Machine-learning estimates, not calculations

ML-r²SCAN+rVV10 run on cubic YSe(100)/orthorhombic YGe3(001) finished: ideal work of separation = 1.59 J/m^2
ML-r²SCAN+rVV10 run on P63/mcm Hf5Ge3(0001) on Pm-3m Ba3SnO(111) finished: ideal work of separation = 2.3 J/m^2
ML-r²SCAN+rVV10 run on cubic ScPt3(110)/antifluorite K2Te(110) (remark: this method failed a lab check: work of separation) finished: ideal work of separation = 1.48 J/m^2
ML-r²SCAN+rVV10 run on cubic LaH2(111)/trigonal BaMg2As2(0001) (remark: this method failed a lab check: work of separation) finished: ideal work of separation = 0.99 J/m^2
ML-r²SCAN+rVV10 run on tetragonal Hf3Si2(100)/orthorhombic Zr2Se(110) finished: ideal work of separation = 3.98 J/m^2
ML-r²SCAN+rVV10 run on δ-NbN(100)/rhombohedral Bi2GeTe4(0001) (remark: this method failed a lab check: work of separation) finished: ideal work of separation = 0.81 J/m^2
ML-r²SCAN+rVV10 run on orthorhombic Ru4Si3(010)/orthorhombic ScAlN2(010) [wurtzite (10-10)] (remark: this method failed a lab check: work of separation) finished: ideal work of separation = 2.32 J/m^2
ML-r²SCAN+rVV10 run on tetragonal WSi2(001)/L10 MnPt(001) finished: ideal work of separation = 3.73 J/m^2
ML-r²SCAN+rVV10 run on β-Ta2N(11-2-1)/hcp Os(0001) finished: ideal work of separation = 5.14 J/m^2
ML-r²SCAN+rVV10 run on P63/mmc Lu(10-11) on I-4 ZnIn2Te4(100) (remark: this method failed a lab check: work of separation) finished: ideal work of separation = 1.93 J/m^2
ML-r²SCAN+rVV10 run on P-3m1 CaMg2N2(0001) on Fm-3m PbF2(111) finished: ideal work of separation = 0.79 J/m^2
ML-r²SCAN+rVV10 run on monoclinic ZrTe3(001)/tetragonal WSi2(001) finished: ideal work of separation = 0.91 J/m^2
ML-r²SCAN+rVV10 run on bcc Mo(110)/hexagonal Nb2AlC(0001) finished: ideal work of separation = 5.37 J/m^2
ML-r²SCAN+rVV10 run on Sr(001) on CeO2(111) (fluorite structure) (remark: this method failed a lab check: a work of adhesion's change between two substrates) finished: ideal work of separation = 1.76 J/m^2
ML-r²SCAN+rVV10 run on I4/mmm In(101) on R-3m RbLaS2(0001) (remark: this method failed a lab check: work of separation) finished: ideal work of separation = 0.21 J/m^2
ML-r²SCAN+rVV10 run on tetragonal ZrSiS(001)/cubic KCl(100) (remark: this method failed a lab check: work of separation) finished: ideal work of separation = 0.22 J/m^2
ML-r²SCAN+rVV10 run on trigonal Co2AlSi2(11-20)/hexagonal WC(10-10) finished: ideal work of separation = 3.85 J/m^2
ML-r²SCAN+rVV10 run on orthorhombic V2B3(010)/cubic Li3Sb(100) (remark: this method failed a lab check: work of separation) finished: ideal work of separation = 2.13 J/m^2
ML-r²SCAN+rVV10 run on cubic CoGa(110)/cubic YbHg(110) finished: ideal work of separation = 2.53 J/m^2
ML-r²SCAN+rVV10 run on TiAl(101)/YAlO3(001) (remark: this method failed a lab check: a work of adhesion's change between two substrates) finished: ideal work of separation = 1.7 J/m^2
ML-r²SCAN+rVV10 run on trigonal Ti3O(0001)/cubic MgAu(111) finished: ideal work of separation = 3.2 J/m^2
ML-r²SCAN+rVV10 run on orthorhombic Ni3B(010)/orthorhombic CaBr2(010) (remark: this method failed a lab check: work of separation) finished: ideal work of separation = 1.07 J/m^2
ML-r²SCAN+rVV10 run on cubic LaB6(111)/fcc Al(111) finished: ideal work of separation = 1.29 J/m^2
ML-r²SCAN+rVV10 run on L21 Co2FeAl(100)/B27-TiB(210) finished: ideal work of separation = 4.4 J/m^2
ML-r²SCAN+rVV10 run on tetragonal ZrSiS(001)/rock-salt HoN(100) (remark: this method failed a lab check: work of separation) finished: ideal work of separation = 0.84 J/m^2
ML-r²SCAN+rVV10 run on tetragonal Cu2ZnGeS4(001)/rock-salt CdO(100) finished: ideal work of separation = 0.77 J/m^2
ML-r²SCAN+rVV10 run on rhombohedral KYS2(0001)/fluorite-type HgF2(111) finished: ideal work of separation = 0.71 J/m^2
ML-r²SCAN+rVV10 run on monoclinic BiSe2(100)/tetragonal Cu2HgSiTe4(110) finished: ideal work of separation = 0.64 J/m^2
ML-r²SCAN+rVV10 run on AlB2-type ThNi2(10-11)/rhombohedral RbLuO2(10-14) (remark: this method failed a lab check: work of separation) finished: ideal work of separation = 0.98 J/m^2
ML-r²SCAN+rVV10 run on hexagonal PdTe(0001)/monoclinic Hf2Te(100) finished: ideal work of separation = 1.93 J/m^2
ML-r²SCAN+rVV10 run on fcc Ag(110)/cubic LaRh2(110) finished: ideal work of separation = 2.28 J/m^2
ML-r²SCAN+rVV10 run on cubic Co2MnSi(111)/rhombohedral LiRhO2(0001) (remark: this method failed a lab check: work of separation) finished: ideal work of separation = 1.45 J/m^2